Estimates for ideal, clean interfaces

According to ML-r²SCAN+rVV10, P21/c MoO2(100) on Fm-3m NaF(100) (remark: this method failed a lab check: work of separation) has a work of separation of 0.7 J/m². At the ML-r²SCAN+rVV10 level, I41/a AgTcO4(112) on P21/m Zn3Mo2O9(001) shows a work of separation of 0.8 J/m². At the ML-r²SCAN+rVV10 level, cubic FeNi3 (111) on top of cubic InAs (100) (remark: this method failed a lab check: work of separation) shows a work of separation of 2.2 J/m². According to ML-r²SCAN+rVV10, tetragonal ZnGeAs2 (110) on top of orthorhombic Sr2Sn (001) has a work of separation of 1.3 J/m². According to ML-r²SCAN+rVV10, α-Ta (110) on top of rhombohedral CsICl2 (01-12) (remark: this method failed a lab check: work of separation) has a work of separation of 2.6 J/m². According to ML-r²SCAN+rVV10, monoclinic NbSb2 (10-1) on top of cubic PdCu3 (100) has a work of separation of 2.1 J/m². At the ML-r²SCAN+rVV10 level, hexagonal Nb2AlC (0001) on top of tetragonal ZnP2 (001) (remark: this method failed a lab check: work of separation) shows a work of separation of 2.5 J/m². According to ML-r²SCAN+rVV10, fcc Pd (111) on top of orthorhombic IrGe (011) has a work of separation of 3.3 J/m². According to ML-r²SCAN+rVV10, fcc Co (110) on top of rhombohedral RbLaS2 (10-14) (remark: this method failed a lab check: work of separation) has a work of separation of 1.1 J/m². According to ML-r²SCAN+rVV10, tetragonal FePt (001) on top of NaCl-type ErAs (100) has a work of separation of 2.6 J/m². According to ML-r²SCAN+rVV10, rhombohedral Y2C (10-14) on top of tetragonal Mo3B2 (110) has a work of separation of 3.3 J/m². At the ML-r²SCAN+rVV10 level, Cmcm MgTi2O5(001) on P-3m1 Nd2O2Se(0001) shows a work of separation of 1.4 J/m². According to ML-r²SCAN+rVV10, orthorhombic Cu2SnTe3 (121) on top of orthorhombic Cu2GeTe3 (121) has a work of separation of 1.1 J/m². According to ML-r²SCAN+rVV10, marcasite-type NiSb2 (010) on top of cubic MgAu (110) has a work of separation of 1.3 J/m². According to ML-r²SCAN+rVV10, cubic SrHg (100) on top of hexagonal BaAgP (10-10) (remark: this method failed a lab check: work of separation) has a work of separation of 1 J/m². According to ML-r²SCAN+rVV10, tetragonal VNi3 (101) on top of trigonal BaMg2Bi2 (0001) (remark: this method failed a lab check: work of separation) has a work of separation of 2.6 J/m².